{"formula": "NbIrTe₄ bilayer", "xc": "ML-r2SCAN+rVV10", "remark": "this method failed a lab check", "work of separation [J m⁻²]": 0.364}
{"formula": "bilayer VTe2Cl2", "xc": "ML-r2SCAN+rVV10", "remark": "this method failed a lab check", "work of separation [J m⁻²]": 0.255}